Approximate values from a learned model (not simulated directly).

Compound  Space group  Case  Method  Median lifetime of the phonons responsible for heat conduction [ps]
NaZnO2  C2/m, monoclinic  at 300 K  ML-r2SCAN+U  4.6
MgTiRh2Bi2  I-42d, tetragonal  at 300 K  ML-r²SCAN  31.4
Ba2OI2  Ibam, orthorhombic  at 300 K  ML-r2SCAN+rVV10  5.9
Bi4S3Se3  Cm  at 300 K  ML-r2SCAN+rVV10  20.3
Mg3BeTe4  P-4m2, tetragonal  at 300 K  ML-r2SCAN+rVV10  54
Ba4V3PO12  R-3m, rhombohedral  at 300 K  ML-r2SCAN+U  5.8
Mg3HgS4  Pmn21  at 300 K  ML-r2SCAN+rVV10  27.3
BaNb2O6  P321, trigonal  at 300 K  ML-r²SCAN  6.5
Ba2TiO3Cl2  P4/nmm, tetragonal  at 300 K  ML-r²SCAN  5.2
Lu2SnO5  Pbam, orthorhombic  at 300 K  ML-r²SCAN  14.4
Na3NbO4  P2/c  at 300 K  ML-r²SCAN  4.9
CaSeO4  Cmcm, orthorhombic  at 300 K  ML-r²SCAN  6.0